Estimated by a model fitted to DFT

1. diamond, 1NN complex of a single Se atom replacing C with S substituting for C: estimated HSE06 association energy for S_C(0) + Se_C(0) → S_C–Se_C(0) 2.41 eV
2. 4H-SiC, Ni_C substitutional defect and the I_Si substitutional defect on neighbouring sites: ML-HSE06 (remark: shallow levels aren't counted) E(+3/+2) − E_VBM 0.55 eV
3. polar orthorhombic HfO2, P_Hf-H_i pair: ML-predicted HSE06 energy released by the reaction P_Hf(-3) + H_i(-1) → P_Hf–H_i(-4) 0.73 eV
4. zinc-blende GaAs, Ti substituting for Ga next to an O atom at an interstitial site: surrogate HSE06 (remark: shallow levels aren't counted) transition level for +1/0 relative to the VBM 0.75 eV
5. CuAu-type InGaAs2, N on the As sublattice immediately neighbouring one Ta atom in place of a host Ga atom, an ordered alloy: ML-HSE06 charge-conserving binding energy for N_As(0) + Ta_Ga(0) → N_As–Ta_Ga(0) 0.46 eV
6. Si, W interstitial in the +1 charge state, diamond-cubic: estimated r2SCAN migration barrier 1.79 eV
7. sphalerite ZnSe, first-neighbour pair formed by the Cl_i defect and the Na_i defect: ML-estimated HSE06 (remark: shallow levels aren't counted) E(+1/0) − E_VBM 0.39 eV
8. α-quartz SiO2, nearest-neighbor pair of rhenium on the silicon site and phosphorus on the silicon site: ML-HSE06 binding energy for all-neutral constituents 2.03 eV
9. wurtzite GaN, Hf_Ga-Mn_i complex: ML-HSE06 complex binding energy for total charge +4 -1.43 eV
10. wurtzite AlN, Mn_Al-Cl_i pair: ML-estimated HSE06 (remark: shallow levels aren't counted) -1/-2 thermodynamic level (from VBM) 4.08 eV
11. ZnS [F-43m], 0 state of the W_Zn-V_Zn pair, zinc-blende: ML-HSE06 migration energy 2 eV
12. rutile (TiO2), Mg on Ti's site next to Si on O's site: ML-HSE06 pair binding energy for a Fermi level at mid-gap 1.23 eV
13. Si3N4 [P63/m], Ga migration by the vacancy mechanism, β-phase, on N's site, paired with a vacancy of N, charge +1: ML-predicted r2SCAN migration enthalpy 4.18 eV
14. hexagonal La2O3, C_O-Y_La pair: ML-estimated HSE06 energy gain upon C_O(-2) + Y_La(0) → C_O–Y_La(-2) 0.14 eV
15. TiSi2 [Fddd], Co migration by the vacancy mechanism, C54, on Si's site, paired with a vacancy of Si: ML-predicted r2SCAN rate-limiting migration barrier 1.28 eV
16. GaP [F-43m], diffusing Ru interstitials with charge +4, zinc-blende: ML-estimated HSE06 migration barrier 1.83 eV
17. beta-Ga2O3, Ge on Ga's site next to P on O's site: estimated HSE06 binding energy of the neutral pair 2.39 eV
18. antiferrodistortive SrTiO3, nearest-neighbour pair of Ag occupying one Ti site and the Zr-on-Ti substitution: ML-HSE06 binding energy with the Fermi level at the host's own trapped hole's level -0.01 eV
19. fluorite CaF2, complex of a C_Ca substitution and Sc substituting for Ca: surrogate HSE06 equilibrium binding energy at mid-gap -0.03 eV
20. sapphire (Al2O3), As_Al-Cl_O pair: estimated HSE06 (remark: shallow levels aren't counted) ε(-2/-3) − E_V 7.81 eV
21. monoclinic ZrO2, one C atom in place of a host O atom as a nearest neighbour of Cd occupying one Zr site: surrogate HSE06 (remark: shallow levels aren't counted) energy of the -2/-4 transition below the conduction band bottom 1.56 eV
22. 2H-MoS2, Si_Mo substitutional defect as a nearest neighbour of the Y_Mo substitutional defect: ML-predicted HSE06 (remark: shallow levels aren't counted) thermodynamic -1/-2 level above the valence band 0.62 eV
23. bixbyite In2O3, Be on the In site paired with Zn at an In site: ML-estimated HSE06 (remark: shallow levels aren't counted) transition level above valence band (+2/+1) 0.3 eV
24. zinc-blende CdTe, substitutional Na on the Cd sublattice beside a Mg_Cd substitution: ML-HSE06 binding energy for all-neutral constituents 0.03 eV